Machine-learning estimates, not calculations

Crystal  Method  Remark  Work of separation [J/m²]
cubic YIr2 (100)/hexagonal GaN (11-20) interface  ML-predicted r2SCAN+rVV10  this method failed a lab check: work of separation  2.58
orthorhombic CaBr2 (100)/rhombohedral RbTbS2 (10-14) interface  ML-predicted r2SCAN+rVV10  -  0.3
Pm-3m MgAu(111) on P-3m1 PdTe2(0001)  ML-predicted r2SCAN+rVV10  -  1.28
orthorhombic Cr3C2 (001)/rhombohedral YOF (0001) interface  ML-predicted r2SCAN+rVV10  this method failed a lab check: work of separation  0.68
monoclinic BiVO4 (010)/cubic RbI (110) interface  ML-predicted r2SCAN+rVV10  -  0.34
Cmcm ScGe(111) on Fm-3m Ca(110)  ML-predicted r2SCAN+rVV10  -  1.33
orthorhombic Pd3Te2 (110)/tetragonal Sr4P2O (110) interface  ML-predicted r2SCAN+rVV10  this method failed a lab check: work of separation  0.99
cubic NaBr (100)/B3 BeTe (110) interface  ML-predicted r2SCAN+rVV10  -  0.17
C2/m Hf2Te(001) on Pm-3m ErMg(100)  ML-predicted r2SCAN+rVV10  -  1.77
cubic CoSi2 (111)/TiAl3-type NbGa3 (101) interface  ML-predicted r2SCAN+rVV10  -  2.92
triclinic HfZrO4 (001) [baddeleyite (001)]/β-TeO3 (01-12) interface  ML-predicted r2SCAN+rVV10  -  3.35
P63/mmc C(0001) on R-3m Sb(0001)  ML-predicted r2SCAN+rVV10  -  0.28